Estimated by a model fitted to DFT

With estimated HSE06, we obtain for interstitial molybdenum (Mo_i) diffusion in aluminium oxide (R-3c) (corundum, charge state +4) a migration barrier of 3.91 eV.
With ML-estimated r2SCAN, we obtain for vanadium migration by the interstitial mechanism in HfO2 (P21/c) (monoclinic, charge +5) a migration barrier of 2.22 eV.